Surrogate-model predictions

At the ML-DFT-HSE06 level, a beryllium–zinc defect pair (BeSi–ZnGe) in zinc-blende Si₀.₅Ge₀.₅ in F-43m (atomically ordered alloy) shows an Eb for Be_Si²⁻ + Zn_Ge²⁻ + h⁺ ⇌ (Be_Si-Zn_Ge)³⁻ (positive = bound) of -1.11 eV.
According to ML-estimated DFT-HSE06, a tin–copper defect pair (Sn_B–Cuᵢ) in BN in F-43m (remark: shallow levels aren't counted) has a (3+/2+) CTL above the VBM of 0.34 eV.
At the ML-predicted DFT-HSE06 level, an indium–silicon defect pair (InSi–SiC) in 4H-CSi in P6₃mc (remark: shallow levels aren't counted) shows a (3+/+) CTL above the VBM of 0.22 eV.
At the ML-predicted DFT-HSE06 level, an yttrium–fluorine defect pair (Y_Ga–Fᵢ) in α-GaN shows an Eb for Y_Ga⁰ + Fᵢ⁺ ⇌ (Y_Ga-Fᵢ)⁺ (positive = bound) of 0.55 eV.
According to ML-DFT-HSE06, an antimony–zinc defect pair (SbSi–ZnSi) in diamond cubic Si has an Eb for Sb_Si⁺ + Zn_Si²⁻ ⇌ (Sb_Si-Zn_Si)⁻ (positive = bound) of 1.2 eV.
According to estimated DFT-HSE06, C on O's site next to Na on Zn's site in wurtzite ZnO in P63mc (remark: shallow levels aren't counted) has a (0/-) CTL above the VBM of 1.89 eV.
At the surrogate DFT-HSE06 level, In on Ga's site next to Nb on Ga's site in zinc-blende GaP in F-43m (remark: shallow levels aren't counted) shows a (0/-) CTL below the CBM of 0.12 eV.
According to ML-predicted DFT-HSE06, Fe on Ga's site next to Sb on Ga's site in β-Ga2O3 in C2/m has an Eb for Fe_Ga⁻ + Sb_Ga⁰ ⇌ (Fe_Ga-Sb_Ga)⁻ (positive = bound) of 0.09 eV.
According to ML-DFT-r2SCAN, silver diffusing interstitially in In₂O₃ in Ia-3 (bixbyite, +2 charge state) has a migration barrier of 0.77 eV.
At the surrogate DFT-r2SCAN level, chromium diffusing interstitially in HfO₂ in P2₁/c (monoclinic, +2 charge state) shows a migration barrier of 2.91 eV.
According to ML-estimated DFT-HSE06, a chlorine–germanium defect pair (ClAs–GeGa) in zinc-blende AsGa (remark: shallow levels aren't counted) has a (2+/+) CTL above the VBM of 0.31 eV.
According to ML-estimated DFT-r2SCAN, vanadium diffusing interstitially in AlN in P6₃mc (wurtzite, neutral) has a migration barrier of 2.01 eV.
At the ML-estimated DFT-r2SCAN level, Cu migration by the vacancy mechanism in CdTe in F-43m (zinc-blende, on Cd's site, paired with a vacancy of Cd, charge -3) shows a migration barrier of 1.26 eV.
According to surrogate DFT-HSE06, an yttrium–manganese defect pair (Y_In–Mnᵢ) in zinc-blende InP has an Eb for Y_In⁰ + Mnᵢ⁰ ⇌ (Y_In-Mnᵢ)⁰ (positive = bound) of 0.15 eV.
According to ML-predicted DFT-HSE06, a phosphorus–titanium defect pair (PZr–TiZr) in baddeleyite (O₂Zr) (remark: shallow levels aren't counted) has a (3+/2+) CTL above the VBM of 0.23 eV.
At the ML-DFT-HSE06 level, vacancy-assisted diffusion of substitutional fluorine on oxygen sites in O₂Ti in I4₁/amd (anatase, +1 charge state) shows a migration barrier of 2.37 eV.
According to surrogate DFT-HSE06, Hf migration by the interstitial mechanism in WSe2 in P63/mmc (bulk 2H, charge +4) has a migration barrier of 1.57 eV.
According to estimated DFT-HSE06, a carbon–hydrogen defect pair (CGe–HGe) in diamond-cubic Ge in Fd-3m has an Eb for neutral defects (positive = bound) of -0.35 eV.
At the estimated DFT-HSE06 level, a chlorine–tin defect pair (Clᵢ–Snᵢ) in rutile O₂Sn in P4₂/mnm shows an Eb for Clᵢ⁺ + Snᵢ²⁺ ⇌ (Clᵢ-Snᵢ)³⁺ (positive = bound) of -0.19 eV.
According to ML-DFT-HSE06, a fluorine–manganese defect pair (Fᵢ–Mnᵢ) in cubic O₃Y₂ (remark: shallow levels aren't counted) has a (2+/+) CTL above the VBM of 1.94 eV.
At the surrogate DFT-HSE06 level, a barium–iron defect pair (BaB–FeB) in cubic AsB (remark: shallow levels aren't counted) shows a (2+/+) CTL above the VBM of 0.29 eV.
At the estimated DFT-r2SCAN level, magnesium diffusing interstitially in TeZn in F-43m (zinc-blende, neutral) shows a migration barrier of 1.02 eV.
At the ML-estimated DFT-HSE06 level, a carbon–cobalt defect pair (C_La–Coᵢ) in hexagonal La₂O₃ in P-3m1 (remark: shallow levels aren't counted) shows a (2+/0) CTL below the CBM of 1.64 eV.
According to estimated DFT-HSE06, a chromium–hydrogen defect pair (Crᵢ–Hᵢ) in β-N₄Si₃ has an Eb for Crᵢ⁰ + Hᵢ⁻ ⇌ (Crᵢ-Hᵢ)⁻ (positive = bound) of 0.99 eV.